Compound	Space group	Case	Functional	WF [eV]
NaMoNb2C4	Pmma, No. 51	(0 0 1) slab	ML-r²SCAN	2.5
CuRh2S4	Fd-3m, No. 227	(1 1 0) slab	ML-r²SCAN	5.4